Surrogate-model predictions

ML-predicted HSE06 predicts that the (I_O + Mg_Hf) complex in ferroelectric orthorhombic hafnium(IV) oxide (remark: shallow levels aren't counted) has a (1+/3+) defect level above the top of the valence band of 1.2 eV.